Machine-learning estimates for materials that may not exist.

ML-r²SCAN gives AlSi on top of amorphous HfO₂ (remark: a learned potential made the glass; this method failed a lab check) an effective work function of 3.45 eV.
ML-r²SCAN gives IrBi3 on amorphous SiO2 (remark: a learned potential made the glass; this method failed a lab check) an effective work function of 3.94 eV.
ML-r²SCAN predicts that Cd₃Ir on top of amorphous SiO₂ (remark: a learned potential made the glass; this method failed a lab check) has an effective work function of 3.73 eV.
ML-r²SCAN gives crystalline ZnPd on amorphous HfO2 with 4.5 O/nm² between them (remark: a learned potential made the glass; this method failed a lab check) an effective work function of 5.32 eV.
ML-r²SCAN gives Pd3Ag on amorphous SiO2 (remark: a learned potential made the glass; this method failed a lab check) an effective work function of 4.46 eV.
ML-r²SCAN predicts that Sr₃Cd on top of amorphous HfSiO₄ (remark: a learned potential made the glass; this method failed a lab check) has an effective work function of 3.64 eV.
ML-r²SCAN gives Sn₃W on top of amorphous HfO₂ (remark: a learned potential made the glass; this method failed a lab check) an effective work function of 4.26 eV.
ML-r²SCAN gives BeTa on top of amorphous ZrO₂ (remark: a learned potential made the glass; this method failed a lab check) an effective work function of 3.87 eV.
ML-r²SCAN predicts that crystalline NbWC₂ on top of amorphous Al₂O₃ (remark: a learned potential made the glass; this method failed a lab check) has an effective work function of 4.07 eV.
ML-r²SCAN gives crystalline W₃Ru on top of amorphous ZrO₂ (remark: a learned potential made the glass; this method failed a lab check) an effective work function of 4.12 eV.
ML-r²SCAN predicts that Mg3W on amorphous SiO2 (remark: a learned potential made the glass; this method failed a lab check) has an effective work function of 3.35 eV.
ML-r²SCAN predicts that Pb₃Sc on top of amorphous HfO₂ (remark: a learned potential made the glass; this method failed a lab check) has an effective work function of 3.56 eV.
ML-r²SCAN predicts that Hf₃Al on top of amorphous Al₂O₃, with 4.5 interfacial O atoms per nm² (remark: a learned potential made the glass; this method failed a lab check) has an effective work function of 3.65 eV.
ML-r²SCAN gives AlFe on top of amorphous ZrO₂ (remark: a learned potential made the glass; this method failed a lab check) an effective work function of 3.68 eV.
ML-r²SCAN gives HfZr on top of amorphous HfSiO₄ (remark: a learned potential made the glass; this method failed a lab check) an effective work function of 3.93 eV.
ML-r²SCAN gives PtRh on top of amorphous Al₂O₃, with 2 interfacial O atoms per nm² (remark: a learned potential made the glass; this method failed a lab check) an effective work function of 5.56 eV.